Output of a DFT surrogate for materials that may not exist (not simulated directly):

Compound & Symmetry & Method & Interband ε2 (1.5 eV) \\
\hline
hexagonal Ba2Zn6Ge3 & P-62m, no. 189 & ML-DFT (r2SCAN) & 17.3 \\